Machine-learning estimates, not calculations

* cubic diindium trioxide, complex formed by a zirconium atom occupying an indium lattice site and a sulfur atom occupying an oxygen lattice site: surrogate HSE06 (remark: shallow levels aren't counted) (+3/+1) charge transition level below the CBM 1.34 eV
* monoclinic hafnium(IV) oxide, migration of the tungsten interstitial, q = +3: ML-HSE06 migration barrier 2.89 eV
* beta-Ga2O3 (C2/m), Fe on Ga's site next to interstitial Na: surrogate HSE06 binding energy (Fe_Ga⁺¹ + Naᵢ⁺¹ -> (Fe_Ga-Naᵢ)⁺², energy cost of separating the pair) -0.26 eV
* α-quartz SiO2 (P3221), F on O's site next to interstitial K: surrogate HSE06 binding energy (F_O⁻¹ + Kᵢ⁻¹ -> (F_O-Kᵢ)⁻², energy cost of separating the pair) 0 eV
* rutile TiO2 (P42/mnm), Ga on Ti's site next to Ni on Ti's site: estimated HSE06 binding energy (neutral pair from neutral constituents, energy cost of separating the pair) 0.35 eV
* C (Fd-3m), Cu on C's site next to interstitial C: estimated HSE06 (remark: shallow levels aren't counted) (-2/-3) charge transition level above the VBM 5.08 eV
* monoclinic indium gallium zinc oxide (P2/m, No. 10), complex formed by a gallium self-interstitial and an arsenic atom occupying an oxygen lattice site, chemically ordered alloy: surrogate HSE06 binding energy (neutral pair from neutral constituents, energy cost of separating the pair) 2.07 eV
* zinc-blende ZnTe, migration of the magnesium interstitial, q = +2: ML-predicted r2SCAN migration barrier 0.85 eV